| formula | symmetry | theory | resistivity at 300 K [μΩ cm] |
|---|---|---|---|
| WP | Ccce | ML-r2SCAN meta-GGA | 31.8 |
| Ra9Zr13Zn2N11 | P-4m2 | ML-r2SCAN meta-GGA | 56 |
| Sc3Zr2N | P63/mmc | ML-DFT (PBEsol) | 100 |
| NaB12 | Fm-3m | ML-DFT (PBEsol) | 16.0 |
| Ac2Y2Th6In3N13 | P2 | ML-r2SCAN meta-GGA | 58 |
| HfTi2N3 | Cmmm | ML-DFT (PBEsol) | 19.1 |
| Zr2RuPd | P4/mmm | ML-DFT (PBEsol) | 23.5 |
| Sc4Ti3WN8 | Pmmn | ML-r2SCAN meta-GGA | 41.2 |
| TiTaNb2 | Fm-3m | ML-r2SCAN meta-GGA | 36.7 |
| RbTa2N3 | P-3m1 | ML-r2SCAN meta-GGA | 68 |
| Pr2MoY2 | P42/mnm | ML-r2SCAN meta-GGA | 186 |
| TiTa2Mo | Immm | ML-DFT (PBEsol) | 21.4 |
| AuRhP | P4/nmm | ML-r2SCAN meta-GGA | 32.4 |
| ZrTa2C3 | P-3m1 | ML-r2SCAN meta-GGA | 20.2 |
| Ni2IrGe | P2 | ML-DFT (PBEsol) | 50 |
| Mg12SnHg3 | P63/mmc | ML-r2SCAN meta-GGA | 16.2 |